Q: What does ML-r2SCAN+U give for CaLa₃Mn₄O₁₂ [Immm]?
A: The formation energy is -2.9 eV/atom.

Q: What does ML-r2SCAN give for the interchange of one Al atom and one Zn atom in ZnAlAsSe [R3m] (charge: 0)?
A: The energy to exchange two nearby atoms is 0.4 eV.